Approximate values from a learned model for known or invented materials.

1. ScSbSe2 in R-3m: ML-r2SCAN+rVV10 E_f -1.2 eV/atom
2. CoSi2(111)/ML PdSe2 junction: ML-r2SCAN+rVV10 with HSE06 band edges (remark: this method failed a lab check) electron Schottky barrier 1.0 eV
3. NaLi4NbSe2O10 in C2/m: ML-r2SCAN meta-GGA ion-clamped dielectric constant (r²SCAN) 3.2
4. orthorhombic CuTa2O6 in Imm2, no. 44, (101) slab: ML-r2SCAN meta-GGA surface energy σ 1.1 J/m²
5. amorphous Ga0.6Tm0.4O0.91N0.39 on GaN: ML-r2SCAN with hybrid band edges (remark: a learned potential made the glass; this method failed a lab check; 4f levels left out) conduction band offset (Ga0.6Tm0.4O0.91N0.39 relative to GaN) 0.5 eV
6. Hf2PNSe in Pnma: ML-r2SCAN+rVV10 predicted band gap 0.1 eV
7. YN(100)/CaTe(100): ML-r2SCAN+rVV10 with HSE06 band edges band offset VBM(YN) − VBM(CaTe) 0.1 eV
8. tetragonal Ag2BeSiSe4 in I-4, no. 82: ML-r2SCAN meta-GGA total (electronic + ionic) dielectric constant 9